Calculated results with some random noise added

[approximate HSE06 hybrid DFT] α-quartz SiO2, substitutional Ge impurity at the Si site paired with a substitutional Ga impurity at the Si site (Ge_{Si}–Ga_{Si}): (0/-) charge transition level above the VBM = 1.7 eV
[approximate HSE06 hybrid DFT] α-Al2O3, vacancy on the O sublattice paired with a vacancy on the O sublattice (V_{O}–V_{O}): (4+/2+) charge transition level above the VBM = 2.98 eV